Estimated by a model fitted to DFT

When trigonal Mg₃Sb₂(0001) on top of cubic K₂Se(111) is calculated with ML-predicted r2SCAN+rVV10, the work of separation is 0.58 J/m². When tetragonal WB(001) on top of hexagonal Tc(101̄0) is calculated with ML-predicted r2SCAN+rVV10, the work of separation is 5.41 J/m². We ran ML-predicted r2SCAN+rVV10 on monoclinic Ga₂O₃(100) on top of monoclinic SrGa₄O₇(100) and found that its work of separation is 1.48 J/m². We ran ML-predicted r2SCAN+rVV10 on Fm-3m Rb2TeCl6(100) on I4/mmm OsAl2(001) and found that its work of separation is 0.39 J/m². We ran ML-predicted r2SCAN+rVV10 on fcc Cu(100) on top of tetragonal BaSe₃(001) (remark: this method failed a lab check: work of separation) and found that its work of separation is 2.06 J/m². We ran ML-predicted r2SCAN+rVV10 on P-3m1 CaZn2P2(10-11) on Fdd2 Ba3P4(010) and found that its work of separation is 0.68 J/m². We ran ML-predicted r2SCAN+rVV10 on cubic CsPbBr₃(110) on top of cubic RuSi(110) and found that its work of separation is 0.71 J/m². We ran ML-predicted r2SCAN+rVV10 on cubic ZrRu(110) on top of B2 TmTl(111) and found that its work of separation is 2.78 J/m². When hexagonal Co(0001) on top of cubic SrTl(111) is calculated with ML-predicted r2SCAN+rVV10, the work of separation is 2.19 J/m². When cubic LaMg(110) on top of monoclinic TaSe₃(001) is calculated with ML-predicted r2SCAN+rVV10, the work of separation is 2.02 J/m². When P63/mmc Hf(10-11) on P63/mcm Ti5Si3(10-11) is calculated with ML-predicted r2SCAN+rVV10, the work of separation is 3.82 J/m². When face-centered cubic Pb(111) on top of cubic Fe₄N(111) is calculated with ML-predicted r2SCAN+rVV10, the work of separation is 2.3 J/m². When tetragonal Hf₃Si₂(100) on top of monoclinic TaON(100) is calculated with ML-predicted r2SCAN+rVV10 (remark: this method failed a lab check: work of separation), the work of separation is 2.61 J/m². When Ta(110) bonded to Mo-terminated Mo₃Si(110) is calculated with ML-predicted r2SCAN+rVV10 (remark: this method has passed no lab check, and failed one on pairs that react), the work of separation is 4.87 J/m². We ran ML-predicted r2SCAN+rVV10 on tetragonal Y₂BiO₂(001) on top of cubic antiperovskite Na₃OCl(100) (remark: this method failed a lab check: work of separation) and found that its work of separation is 1.3 J/m². When tetragonal SrGa₄(103) on top of rhombohedral KErTe₂(101̄1) is calculated with ML-predicted r2SCAN+rVV10 (remark: this method failed a lab check: work of separation), the work of separation is 0.71 J/m². When rhombohedral ZnGeO₃(0001) on top of cubic GaSb(111)B is calculated with ML-predicted r2SCAN+rVV10, the work of separation is 0.96 J/m². When hexagonal NbSi₂(101̄0) on top of monoclinic Pt₃Si(101̄) is calculated with ML-predicted r2SCAN+rVV10, the work of separation is 3.92 J/m². We ran ML-predicted r2SCAN+rVV10 on cubic PrB₆(111) on top of 3C-Ag(100) and found that its work of separation is 1.51 J/m². We ran ML-predicted r2SCAN+rVV10 on triclinic Bi₄O₇(100) on top of orthorhombic InS(010) and found that its work of separation is 0.67 J/m². When cubic ErAuSn(110) on top of cubic RbI(110) is calculated with ML-predicted r2SCAN+rVV10, the work of separation is 0.54 J/m². We ran ML-predicted r2SCAN+rVV10 on tetragonal Ni₃P(110) on top of cubic Nb₃Ge(111) and found that its work of separation is 3.67 J/m². We ran ML-predicted r2SCAN+rVV10 on tetragonal TaO₂(100) on top of face-centered cubic Pb(110) and found that its work of separation is 0.41 J/m². We ran ML-predicted r2SCAN+rVV10 on monoclinic HfZrO₄(001) [ferroelectric hafnia (100)] on top of orthorhombic Ca₂Si(001) and found that its work of separation is 1.31 J/m².